Estimated by a model fitted to DFT

P21/m NbSe3(001) on R-3m NaTlO2(10-14) by estimated r²SCAN+rVV10 (remark: this method failed a lab check: work of separation) → W_sep 0.3 J/m^2
ζ-Fe2N-type W2C(010) deposited on rhombohedral AgScO2(01-12) by estimated r²SCAN+rVV10 (remark: this method failed a lab check: work of separation) → W_sep 2.3 J/m^2
tetragonal TiAl3(001) deposited on tetragonal V3B2(100) by estimated r²SCAN+rVV10 → W_sep 4.6 J/m^2
tetragonal NbPd3(112) deposited on B2 PrHg(111) by estimated r²SCAN+rVV10 → W_sep 2.6 J/m^2
fcc Cu(111) deposited on hexagonal FeSn(0001) by estimated r²SCAN+rVV10 → W_sep 3.2 J/m^2
H-phase Ti2AlN(0001) deposited on hexagonal NiSb(10-10) by estimated r²SCAN+rVV10 → W_sep 3.2 J/m^2
monoclinic LaNbO4(110) deposited on orthorhombic BiTaO4(110) by estimated r²SCAN+rVV10 → W_sep 1.3 J/m^2
cubic GeTe(110) deposited on monoclinic Cu2SiS3(010) by estimated r²SCAN+rVV10 → W_sep 0.4 J/m^2
L12 ScRh3(100) deposited on tetragonal Hf5Te4(110) by estimated r²SCAN+rVV10 → W_sep 2.8 J/m^2
body-centered cubic Ra(100) deposited on orthorhombic Ta5B6(010) by estimated r²SCAN+rVV10 → W_sep 1.6 J/m^2
tetragonal RbAlF4(001) deposited on trigonal CaMg2As2(0001) by estimated r²SCAN+rVV10 → W_sep 0.2 J/m^2
pyrochlore Bi2Ru2O7(110) deposited on cubic CdF2(110) by estimated r²SCAN+rVV10 (remark: this method failed a lab check: work of separation) → W_sep 1.6 J/m^2
cubic Mo3Si(100) deposited on tetragonal TiSb2(110) by estimated r²SCAN+rVV10 → W_sep 3 J/m^2
Cu(111)/HfO2(001) (baddeleyite structure) interface by estimated r²SCAN+rVV10 (remark: this method failed a lab check: a work of adhesion's change between two substrates) → W_sep 1.1 J/m^2
Li(110)/Nb2O5(111) (B-type pentoxide structure) interface by estimated r²SCAN+rVV10 (remark: this method failed a lab check: a work of adhesion's change between two substrates) → W_sep 2.2 J/m^2
Im-3m Fe(100) on Im-3m Na(100) by estimated r²SCAN+rVV10 → W_sep 1.1 J/m^2
P63/mmc NiSb(0001) on P42/mnm RuO2(101) by estimated r²SCAN+rVV10 → W_sep 2.3 J/m^2
tetragonal Hf2Si(001) deposited on monoclinic TaON(11-1) by estimated r²SCAN+rVV10 (remark: this method failed a lab check: work of separation) → W_sep 3.4 J/m^2
rock-salt NbN(100) deposited on H-phase Ti2AlN(10-10) by estimated r²SCAN+rVV10 → W_sep 1.5 J/m^2
cubic LaB6(111) deposited on hexagonal Pt2B(10-10) by estimated r²SCAN+rVV10 → W_sep 2.4 J/m^2
Cmcm LaRh(010) on Pnma Pt3Ge2(100) by estimated r²SCAN+rVV10 → W_sep 2.9 J/m^2
fluorite-type PtIn2(111) deposited on tetragonal Ir3Si(110) by estimated r²SCAN+rVV10 → W_sep 3 J/m^2
face-centered cubic Pb(100) deposited on antifluorite Na2O(111) by estimated r²SCAN+rVV10 (remark: this method failed a lab check: work of separation) → W_sep 0.4 J/m^2
orthorhombic CaZrO3(010) deposited on tetragonal Ba2HfS4(001) by estimated r²SCAN+rVV10 → W_sep 0.8 J/m^2
α-Co2Si(101) deposited on rhombohedral CuRhO2(10-14) by estimated r²SCAN+rVV10 (remark: this method failed a lab check: work of separation) → W_sep 3.3 J/m^2
I4/mmm Ca4P2O(001) on Cmcm CaSO4(010) by estimated r²SCAN+rVV10 → W_sep 0.4 J/m^2
rhombohedral RbLaS2(10-14) deposited on orthorhombic ScAlN2(100) [wurtzite (11-20)] by estimated r²SCAN+rVV10 → W_sep 0.9 J/m^2
body-centered cubic Nb(110) deposited on B2 HoHg(110) by estimated r²SCAN+rVV10 → W_sep 3 J/m^2
cubic Fe(110) deposited on cubic AuZn(100) by estimated r²SCAN+rVV10 → W_sep 3.5 J/m^2
Pm-3m ErMg(111) on P42/mnm MgF2(101) by estimated r²SCAN+rVV10 (remark: this method failed a lab check: work of separation) → W_sep 1.2 J/m^2
Fddd TiGe2(111) on Pm-3m TiIr3(100) by estimated r²SCAN+rVV10 → W_sep 4.4 J/m^2
trigonal SiTe2(10-10) deposited on orthorhombic Cu2SnTe3(101) by estimated r²SCAN+rVV10 → W_sep 0.6 J/m^2